Approximate values from a learned model for known or invented materials

Mg6AlAg14GeIr6 (Pmma) | ML-r²SCAN | highest plasma frequency: 5.00 eV
BaPbCdS₄ (#7) | ML-r2SCAN with spin–orbit coupling | valence spin splitting coefficient α: 0.1009 eV Å